Surrogate-model predictions

1. α-quartz SiO2 (space group P3221), Mg at a site normally held by Si with the V_Si defect as its nearest neighbour: ML-estimated HSE06 pair binding energy (Mg_Si(-1) + v_Si(0) → Mg_Si–v_Si(-1)) 2.79 eV